Estimates, from a fitted model

Columns: ML-estimated bulk modulus [GPa]; ML-estimated heat of formation [eV/atom]
V3Rh0.9Ni0.1: 212 -0.30
SbO: 37.7 -1.20
Sr4Nb2O9: 98 -3.19
PtSe2O8: 37.1 -0.62
As7Os3: 170 -0.31